ML estimates (not first-principles results).

## TaGe2/GaAs (110) interface
ML-r²SCAN with HSE06 band edges results
remark: this method failed a lab check
electron barrier: 0.6 eV

## RuZn3 on AlN(000-1)
ML-r²SCAN with HSE06 band edges results
remark: this method failed a lab check
electron barrier: 3.2 eV